Surrogate-model predictions

estimated r2SCAN+rVV10 gives Mo(110)/Bi2O3(−101) (bismite structure) (remark: this method failed a lab check: a work of adhesion's change between two substrates) a work of separation (WoS) of 2.06 J/m².

estimated r2SCAN+rVV10 predicts that P6/mmm VB2(10-12) on I4/mcm Ta2Ni(110) has a work of interfacial separation of 5.1 J/m².

estimated r2SCAN+rVV10 predicts that cubic FeRh(110) deposited on monoclinic Pt5Se4(001) has a work of interfacial separation of 2.22 J/m².

estimated r2SCAN+rVV10 gives cubic YP(100) deposited on tetragonal Pt2Si(100) a work of interfacial separation of 2 J/m².

estimated r2SCAN+rVV10 gives trigonal CaMg2As2(0001) deposited on cubic InP(111)A a work of interfacial separation of 1.13 J/m².

estimated r2SCAN+rVV10 predicts that orthorhombic V2B3(010) deposited on cubic Pt(100) has a work of interfacial separation of 5.27 J/m².

estimated r2SCAN+rVV10 predicts that hexagonal YbSi2(11-21) deposited on cubic NbIr3(100) has a work of interfacial separation of 5.05 J/m².

estimated r2SCAN+rVV10 predicts that trigonal Co2AlSi2(01-11) deposited on trigonal Ag2F(01-11) has a work of interfacial separation of 1.96 J/m².

estimated r2SCAN+rVV10 predicts that hexagonal Re(0001) deposited on cubic TiN(100) has a work of interfacial separation of 2.45 J/m².

estimated r2SCAN+rVV10 predicts that rhombohedral Pt2Te3(0001) deposited on tetragonal Hf2Ge(112) has a work of interfacial separation of 1.93 J/m².

estimated r2SCAN+rVV10 predicts that Immm V3B4(001) on Pm-3m AuZn(110) has a work of interfacial separation of 3.24 J/m².

estimated r2SCAN+rVV10 predicts that orthorhombic SrBi2Ta2O9(100) deposited on cubic GaP(110) has a work of interfacial separation of 0.93 J/m².

estimated r2SCAN+rVV10 predicts that orthorhombic InGaN2(010) [wurtzite (10-10)] deposited on hexagonal ZnO(10-10) has a work of interfacial separation of 3.29 J/m².

estimated r2SCAN+rVV10 predicts that trigonal Ti2O(0001) deposited on cubic TiCoSb(110) (remark: this method failed a lab check: work of separation) has a work of interfacial separation of 3.82 J/m².

estimated r2SCAN+rVV10 predicts that hexagonal LaGa2(0001) deposited on hexagonal BaAgP(0001) (remark: this method failed a lab check: work of separation) has a work of interfacial separation of 1.09 J/m².

estimated r2SCAN+rVV10 predicts that P63/mmc Zn(0001) on C2/m NbTe2(20-1) has a work of interfacial separation of 0.69 J/m².

estimated r2SCAN+rVV10 gives cubic Sr3SnO(110) deposited on tetragonal In(101) a work of interfacial separation of 1.12 J/m².

estimated r2SCAN+rVV10 predicts that AgMg(110)/LaScO3(001) (orthorhombic perovskite structure) (remark: this method failed a lab check: a work of adhesion's change between two substrates) has a work of separation (WoS) of 1.33 J/m².

estimated r2SCAN+rVV10 gives hexagonal Re(10-10) deposited on cubic Fe4N(111) a work of interfacial separation of 5.59 J/m².

estimated r2SCAN+rVV10 gives R-3m Y2C(0001) on Imm2 Cu2SnTe3(101) a work of interfacial separation of 1.97 J/m².

estimated r2SCAN+rVV10 gives monoclinic TaSe3(10-1) deposited on rhombohedral KErS2(0001) (remark: this method failed a lab check: work of separation) a work of interfacial separation of 0.34 J/m².

estimated r2SCAN+rVV10 gives cubic V3Si(100) deposited on cubic CsHgF3(110) (remark: this method failed a lab check: work of separation) a work of interfacial separation of 2.83 J/m².

estimated r2SCAN+rVV10 predicts that hexagonal Nb2AlC(0001) deposited on hexagonal YSi2(10-11) has a work of interfacial separation of 3.79 J/m².

estimated r2SCAN+rVV10 gives cubic DyH2(111) deposited on orthorhombic NiB(111) a work of interfacial separation of 2.47 J/m².